# Properties predicted by machine learning for possibly hypothetical materials (not simulated directly)

* SrZrV2O8 in P-3m1: ML-r2SCAN shifted to the HSE06 gap Δn(λ → ∞) 0.067
* Na7LiCd4Te4O4 in Cm: ML-r2SCAN+rVV10 shifted to the HSE06 gap Δn(λ → ∞) 0.148
* KSb2O4(PO4) in C2/c: ML-r2SCAN shifted to the HSE06 gap Δn(λ → ∞) 0.0269
* As2S3 in P21/c: ML-r2SCAN+rVV10 shifted to the HSE06 gap Δn(λ → ∞) 0.30
* GdBi3O4Br4 in P4mm: ML-r2SCAN+rVV10 shifted to the HSE06 gap Δn(λ → ∞) 0.138
* CaZnNiF6 in P-31c: ML-r2SCAN+U shifted to the HSE06 gap Δn(λ → ∞) 0.0165
* AgGa4As7 in Pmn21: ML-r2SCAN+rVV10 shifted to the HSE06 gap Δn(λ → ∞) 0.157
* K2CeSc2Te6 in Pbcn: ML-r2SCAN+rVV10 shifted to the HSE06 gap Δn(λ → ∞) 0.45
* LiBePO4 in Pnma: ML-r2SCAN+U shifted to the HSE06 gap Δn(λ → ∞) 0.0117
* InTaSe4 in P2/c: ML-r2SCAN shifted to the HSE06 gap Δn(λ → ∞) 0.65
* Cs2Se5 in P212121: ML-r2SCAN+rVV10 shifted to the HSE06 gap Δn(λ → ∞) 0.231
* MgH7C7ClO6 in P2/c: ML-r2SCAN+rVV10 shifted to the HSE06 gap Δn(λ → ∞) 0.34
* Sr2ICl3 in P-3m1: ML-r2SCAN+rVV10 shifted to the HSE06 gap Δn(λ → ∞) 0.0228
* K2PtAs2S6 in P-3: ML-r2SCAN+rVV10 shifted to the HSE06 gap Δn(λ → ∞) 0.49
* AuGaSiF6 in P-1: ML-r2SCAN shifted to the HSE06 gap Δn(λ → ∞) 0.31
* AcYS3 in Pnma: ML-r2SCAN shifted to the HSE06 gap Δn(λ → ∞) 0.029